Machine-learning estimates, not calculations

- ferroelectric orthorhombic HfO2, nearest-neighbor As_Hf–C_O pair: ML-DFT-HSE06 Eb (As_Hf^+ + C_O^2- -> (As_Hf–C_O)^-, isolated defects minus complex) 2.48 eV
- diamond cubic Si, nearest-neighbor Cl_i–Li_i pair: ML-estimated DFT-HSE06 Eb (EF at the CBM, isolated defects minus complex) 0.68 eV